Rough figures, taken from calculations and perturbed at random

## Y2O3 (space group Ia-3), migration of interstitial Cl, bixbyite, charge +1
approximate HSE06 results
activation energy for migration (in all three dimensions): 1.31 eV

## w-AlN, first-neighbour pair formed by Be on the Al sublattice and an empty Al lattice site
approximate HSE06 results
remark: Be_Al–v_Al(+2) can rearrange into a lower defect; the host may rearrange around Be_Al–v_Al(+2); Be_Al–v_Al(+1) can rearrange into a lower defect; the host may rearrange around Be_Al–v_Al(+1); Be_Al–v_Al can rearrange into a lower defect
thermodynamic +2/+1 level above the valence band: 0.53 eV